Crystal; Symmetry; Theory; Result
C8H20Cl3NPd; Immm, #71; ML-r²SCAN; high-frequency dielectric constant ε_∞ (r2SCAN) 2.71
Sr2Si8GeC12; P63cm; ML-r²SCAN; high-frequency dielectric constant ε_∞ (r2SCAN) 6.78
Ba2(KO3)Br; P-3m1, #164; ML-HSE06; high-frequency dielectric constant 2.98
Li7Hf2In3Ge3O18; Pnma, #62; ML-HSE06; high-frequency dielectric constant 3.29
CuTa2O6; Pmmm, #47; ML-HSE06; high-frequency dielectric constant 5.00
PbMoO4; I41/a, #88; ML-r²SCAN; high-frequency dielectric constant ε_∞ (r2SCAN) 4.88
LiGa(NH2)4; P21, #4; ML-r²SCAN; high-frequency dielectric constant ε_∞ (r2SCAN) 2.60
Dy4O5S; I41md, #109; ML-r²SCAN; high-frequency dielectric constant ε_∞ (r2SCAN) 4.47
Y2Ge2O7; C2/m, #12; ML-r²SCAN; high-frequency dielectric constant 3.29
Sc2Hf3Co3Li2Sn2Sb3; R3m; ML-r²SCAN; high-frequency dielectric constant ε_∞ (r2SCAN) 18.6
Mn7HgMoO18; C2; ML-r²SCAN+U and HSE06; high-frequency dielectric constant 5.82
Tl4SnAs2Se; I-42m, #121; ML-r²SCAN and r²SCAN+rVV10; high-frequency dielectric constant 17.3